## orthorhombic LaYRh6O4 (space group Pmmm, No. 47)
ML-r2SCAN results
imaginary part of the interband dielectric function at 2 eV: 14.7

## monoclinic Th3Zr11Nb3C9N8 (space group C2/m, No. 12)
ML-r2SCAN results
imaginary part of the interband dielectric function at 2 eV: 6.9

## tetragonal ScCrGa4Ni11 (space group I4/mmm, No. 139)
ML-r2SCAN results
imaginary part of the interband dielectric function at 2 eV: 22.9

## tetragonal SiNiPd2 (space group P4/mmm, No. 123)
ML-r2SCAN results
imaginary part of the interband dielectric function at 2 eV: 33.9